Estimated by a model fitted to DFT

Q: What does ML-r2SCAN+rVV10 give for TlI(010) on top of RbO(011)?
A: The work of separation is 0.3 J/m².